Machine-learning estimates, not calculations

diamond (C), Be_i–Sn_C
functional: ML-HSE06
association energy (neutral defects, energy cost of separating the pair): 0.38 eV

monoclinic HfO2 [P21/c], Fe on Hf's site next to W on Hf's site
functional: surrogate HSE06
association energy (Fe_Hf^{•} + W_Hf^{••} ⇌ (Fe_Hf–W_Hf)^{•••}, energy cost of separating the pair): -0.4 eV

4H-SiC [P6_3mc, #186], Cu_Si–As_Si
functional: estimated HSE06
association energy (As_Si^{•} + Cu_Si^{×} ⇌ (As_Si–Cu_Si)^{•}, energy cost of separating the pair): 0.12 eV

α-quartz SiO2 [P3_221, #154], Na_i–Nb_Si
functional: surrogate HSE06
association energy (Nb_Si′ + Na_i^{•} ⇌ (Nb_Si–Na_i)^{×}, energy cost of separating the pair): 1.67 eV